Calculated results with some random noise added

We ran approximate HSE on the complex formed by Nb substituting for Zr and N substituting for O in baddeleyite (ZrO2) and found that its trap depth Ec − Et (3+/0) is 3.64 eV.